{"compound": "Ca₂ZnP₂", "space_group": "P2₁/c", "method": "ML-DFT (r2SCAN)", "effective mass of a hole (m*h) [m_e]": 0.59}
{"compound": "Mg(10-10)/ML GeS", "method": "ML-r²SCAN+rVV10 with HSE06 band edges", "remark": "this method failed a lab check", "n-type SBH [eV]": 0.61}
{"compound": "amorphous Sc80La20 oxynitride with 50% N", "method": "ML-r²SCAN+rVV10", "remark": "a learned potential made the glass", "Young modulus [GPa]": 123}
{"compound": "K3InBr4", "space_group": "I4/mmm", "method": "ML-GW (G0W0@r²SCAN)", "predicted Eg [eV]": 4.27}
{"compound": "Ca₃Sn₂GeSe₂S₄", "space_group": "C222₁", "method": "ML-hybrid DFT (HSE06)", "predicted Eg [eV]": 1.00}
{"compound": "Na₆Mn₃BePoTe₆", "space_group": "P2₁", "method": "ML-DFT (r2SCAN)", "effective mass of a hole (m*h) [m_e]": 1.80}
{"compound": "Rb₃ScBi₂", "space_group": "Ibam", "system": "Rb self-interstitial (Rbᵢ)", "method": "ML-hybrid DFT (HSE06)", "remark": "further charges may be stable", "acceptor level (0/-) above Ev [eV]": 1.23}
{"compound": "Ir", "space_group": "Fm-3m", "system": "V at infinite dilution", "method": "ML-DFT (r2SCAN)", "dissolution energy from the elemental solute [eV]": -2.01}